{"compound": "Bi2GeO5", "space_group": "Cmc21, orthorhombic", "method": "ML-r²SCAN", "remark": "without LO-TO splitting", "highest-frequency Γ mode without LO–TO splitting [cm^-1]": 853}
{"compound": "Ca2Pd6P3", "space_group": "P-62m", "method": "ML-r²SCAN", "E_f [eV per atom]": -0.8}
{"compound": "Dy2GaGe2", "space_group": "P4/mbm", "system": "Dy migration by the vacancy mechanism, path: the easiest", "method": "ML-r2SCAN on a learned potential's paths", "activation barrier for hopping [eV]": 2.2}
{"compound": "SiO2/HfO2 (amorphous, oxide dipole layer with Cs/Lu = 75/25)", "method": "ML-r²SCAN", "remark": "a learned potential made the glass; this method failed a lab check; the HfO2 is largely crystalline", "ΔV_th [V]": -1.74}